At the ML-r2SCAN+rVV10 shifted to the HSE06 gap level, BaCa<sub>3</sub>Se<sub>4</sub> (P4/mmm, #123) shows a double refraction at long wavelengths of 0.0073.
According to ML-r2SCAN shifted to the HSE06 gap, NaErO<sub>2</sub> (R-3m, #166) has a double refraction at long wavelengths of 0.082.
At the ML-r2SCAN shifted to the HSE06 gap level, CsSnHF<sub>6</sub> (P1, #1) shows a double refraction at long wavelengths of 0.0230.
According to ML-r2SCAN shifted to the HSE06 gap, SmCuW<sub>2</sub>O<sub>8</sub> (P-1, #2) has a double refraction at long wavelengths of 0.224.
According to ML-r2SCAN+rVV10 shifted to the HSE06 gap, CsSnSbTe3 (P3m1) has a double refraction at long wavelengths of 0.61.
At the ML-r2SCAN+rVV10 shifted to the HSE06 gap level, Ba<sub>8</sub>AgBi<sub>5</sub> (I-4, #82) shows a double refraction at long wavelengths of 0.151.
According to ML-r2SCAN+rVV10 shifted to the HSE06 gap, Ca4Y3In3Te11Pb (P21/m) has a double refraction at long wavelengths of 0.123.
At the ML-r2SCAN+rVV10 shifted to the HSE06 gap level, Cs<sub>4</sub>Zr<sub>3</sub>Te<sub>16</sub> (C2/c, #15) shows a double refraction at long wavelengths of 0.51.
According to ML-r2SCAN+U shifted to the HSE06 gap, LiRa<sub>2</sub>Mg<sub>2</sub>F<sub>9</sub> (Pbcn, #60) has a double refraction at long wavelengths of 0.0032.
According to ML-r2SCAN shifted to the HSE06 gap, Li<sub>2</sub>MgAl<sub>2</sub>S<sub>5</sub> (P2<sub>1</sub>, #4) has a double refraction at long wavelengths of 0.0119.
According to ML-r2SCAN shifted to the HSE06 gap, TlHgO(NO4) (C2/c) has a double refraction at long wavelengths of 0.201.
At the ML-r2SCAN shifted to the HSE06 gap level, Na<sub>3</sub>In<sub>3</sub>CoO<sub>8</sub> (R-3m, #166) shows a double refraction at long wavelengths of 0.201.
According to ML-r2SCAN+rVV10 shifted to the HSE06 gap, N12H16ONb2 (P-1) has a double refraction at long wavelengths of 0.151.
According to ML-r2SCAN shifted to the HSE06 gap, Li<sub>4</sub>RaB<sub>2</sub>N<sub>4</sub> (C2/c, #15) has a double refraction at long wavelengths of 0.131.
At the ML-r2SCAN shifted to the HSE06 gap level, SrPdScO4 (C2/c) shows a double refraction at long wavelengths of 0.37.
According to ML-r2SCAN+rVV10 shifted to the HSE06 gap, C<sub>12</sub>H<sub>12</sub>HgCl<sub>2</sub>N<sub>2</sub> (P2<sub>1</sub>/c, #14) has a double refraction at long wavelengths of 0.246.